Estimates, from a fitted model

Columns: ML-estimated lattice thermal conductivity [W m⁻¹ K⁻¹]; ML-estimated bulk modulus B [gigapascals]
CuIn0.33Al0.67Te2, 3.99 49.1
K2NbAgSe4, 0.59 17.9
Ca2TmSb2, 2.78 50
Co7Ga16S6 (Fm-3m), 2.49 97
S0.7Se0.3Cl4, 0.59 8.5
Fe0.69Cr0.31As2, 6.3 126
Ca0.6Mn0.4As2, 2.35 53
Cs2AsAgSe4, 0.311 15.4
Ru2AlHf, 12.3 221
Ag3Mg7Ge (P2_1/m), 1.58 55
Cu0.006Dy0.004Bi2TeSe2, 0.82 41.4
La0.89Fe1.96Ru2.04Sb12.02, 1.52 96
Cs5SnP3, 0.55 16.6
Cd2SmO2, 3.33 92
Cs3In0.8Ge0.2Se3, 0.384 15.4
AlSb0.32P0.68, 23.1 79
PtCd2La, 1.99 79
Eu0.94Ni3.88Pt0.12Sb12.08, 1.91 82
V2LaP2, 10.9 107
Zn0.88Cd2.12P2, 1.43 66
Ba0.799Co0.141Fe4Sb12.08, 1.76 90
ScSiSe3 (P-31m), 3.98 36.8
GeAsTe3, 0.78 34.5
CrAs0.36Sb0.64, 6.1 93